Estimates, from a fitted model

For each compound: ML-estimated melting point [K]; ML-estimated polycrystalline Young's modulus [GPa]
MnSbGaTe$_4$, 926, 41
TlPtI$_3$ (thallium platinum iodide), 728, 22
MoH8N2O4, 500, 27
Dy$_2$Cu$_2$Sn$_2$As$_2$S$_{11}$, 1056, 64
Ta2Zn2O7, 1687, 170
Hf3FeI14, 795, 19
HfBr$_4$ (hafnium tetrabromide), 685, 17
BeSnP$_2$ (beryllium tin phosphide), 1393, 130
BeF$_5$Lu, 1104, 90
Hf-Cu compound Hf$_2$Cu$_7$, 1369, 150
ordered Si$_{0.4}$Ge$_{0.6}$I$_{1.6}$Cl$_{2.4}$, 340, 12
In-Sn compound InSn, 390, 28
Zr$_3$O$_2$ (zirconium oxide) (Immm, #71), 2347, 230
K0.66Rb0.34Cl, 945, 22
EuMgGeS4, 1331, 59
Sn-Nd-Pt compound Sn$_{12}$NdPt$_4$, 1154, 76
Lu-Ru-Au compound Lu$_{26}$Ru$_8$Au$_9$, 1540, 100
CsReS$_4$ (cesium rhenium sulfide), 909, 17
Tb-Pt-Mg compound Tb$_5$Pt$_2$Mg$_4$, 1324, 66
ZrTl$_2$CoS$_4$ (zirconium thallium cobalt sulfide), 1237, 46
Ta-Hg compound TaHg, 1659, 170
Pb$_{0.095}$Ge$_{0.855}$S, 818, 42
LiS$_2$ (lithium sulfide) (Pnma, #62), 695, 49
Co(MnO4)2, 755, 53
K$_2$Rb$_3$AlF$_8$ (potassium rubidium aluminum fluoride), 1055, 41
Cd-Zr compound Cd$_3$Zr$_5$ (I4/mcm, #140), 1450, 110
ZrGa$_6$O$_6$ (zirconium gallium oxide), 1500, 120
La-Ce compound La$_{0.998}$Ce$_{0.002}$, 1197, 35
PtSe (platinum selenide), 1503, 72
Cs2SeBr6, 899, 18
Li$_2$GeS$_3$ (lithium metathiogermanate) (Cmc2$_1$, #36), 1004, 44
GeAl2Se, 1259, 79